Machine-learning estimates for real and hypothetical materials (not first-principles results)

Sr2BiAl7 [P4mm] by ML-DFT (r2SCAN) => energy of the lowest-lying plasmon 12.7 eV
monoclinic Ag15Er15Y4Zn2 [C2/m, no. 12] by ML-DFT (r2SCAN) => energy of the lowest-lying plasmon 11.8 eV
monoclinic BrCLa [C2/m, no. 12] by ML-r2SCAN+rVV10 => energy of the lowest-lying plasmon 2.4 eV
hexagonal AgHf4S2Se [P-6m2, no. 187] by ML-DFT (r2SCAN) => energy of the lowest-lying plasmon 18.3 eV
orthorhombic La3O12Ti4 [Amm2, no. 38] by ML-r2SCAN+U => energy of the lowest-lying plasmon 1.5 eV
tetragonal In2LaSc [P4/mmm, no. 123] by ML-DFT (r2SCAN) => energy of the lowest-lying plasmon 11.9 eV
tetragonal Rh4Zr3 [I4/mmm, no. 139] by ML-DFT (r2SCAN) => energy of the lowest-lying plasmon 11.4 eV
cubic Cu2La9Ni3Sn22 [F-43m, no. 216] by ML-DFT (r2SCAN) => energy of the lowest-lying plasmon 13.1 eV
Pt5ZnGe [P4/mmm] by ML-DFT (r2SCAN) => energy of the lowest-lying plasmon 22.4 eV
BaTl2Pd7RhPb4 [C2/m] by ML-DFT (r2SCAN) => energy of the lowest-lying plasmon 10.5 eV
cubic BaScSrZn [P-43m, no. 215] by ML-r2SCAN+rVV10 => energy of the lowest-lying plasmon 8.9 eV
Ga6Ge2B [P-62m] by ML-DFT (r2SCAN) => energy of the lowest-lying plasmon 15.3 eV
Y3Ca5 [Cmcm] by ML-DFT (r2SCAN) => energy of the lowest-lying plasmon 7.5 eV
tetragonal AuMn4Zr5 [P4/mmm, no. 123] by ML-DFT (r2SCAN) => energy of the lowest-lying plasmon 14.9 eV
Ba3SrZnIn6I4 [P-4] by ML-DFT (r2SCAN) => energy of the lowest-lying plasmon 9.6 eV
orthorhombic Au5NbPd6 [Cmmm, no. 65] by ML-DFT (r2SCAN) => energy of the lowest-lying plasmon 21.3 eV
monoclinic Al4Pd2Zr3 [C2/m, no. 12] by ML-DFT (r2SCAN) => energy of the lowest-lying plasmon 16.0 eV
Ti4CoSn [C2/m] by ML-DFT (r2SCAN) => energy of the lowest-lying plasmon 16.9 eV
monoclinic Al11CaHfIr2Pd [Cm, no. 8] by ML-DFT (r2SCAN) => energy of the lowest-lying plasmon 16.7 eV
tetragonal CuSiV4 [I422, no. 97] by ML-DFT (r2SCAN) => energy of the lowest-lying plasmon 19.6 eV
cubic BaNi5Sr7 [P4132, no. 213] by ML-DFT (r2SCAN) => energy of the lowest-lying plasmon 6.8 eV
Y7InGa8Sn12 [Pmma] by ML-DFT (r2SCAN) => energy of the lowest-lying plasmon 13.9 eV
monoclinic AgSe3Te [C2/m, no. 12] by ML-r2SCAN+rVV10 => energy of the lowest-lying plasmon 16.2 eV
monoclinic Ba7CoCu14In12Sn7Tm [Cm, no. 8] by ML-DFT (r2SCAN) => energy of the lowest-lying plasmon 11.2 eV